Zr<sub>5</sub>B<sub>6</sub> [No. 65] by ML-r2SCAN, quasi-harmonic to first order -> mean linear thermal expansion at 300 K by r2SCAN 5.8 10⁻⁶/K
V<sub>2</sub>Hf<sub>4</sub>Ba<sub>3</sub>Ge<sub>3</sub>O<sub>22</sub> [No. 1] by ML-r2SCAN, quasi-harmonic to first order -> mean linear thermal expansion at 300 K by r2SCAN 6.9 10⁻⁶/K